{"compound": "FeNbPo2", "space_group": "Aea2, orthorhombic", "method": "ML-HSE06", "predicted band gap [eV]": 0.00}
{"compound": "glassy W–As–Te–S (16 at.% W, 9 at.% As, 33 at.% Te and 42 at.% S)", "method": "ML-r2SCAN with HSE06's shift", "remark": "a learned potential made the glass; this method failed a lab check", "predicted Tauc gap [eV]": 1.05}